These calculated values have been blurred a little, so none is exact

Q: What does approximate HSE06 give for Ba on Hf's site next to Lu on Hf's site in m-HfO2 (remark: the host may rearrange around Ba_Hf–Lu_Hf(0); the host may rearrange around Ba_Hf(0))?
A: The charge-neutral pair binding energy is 0.91 eV.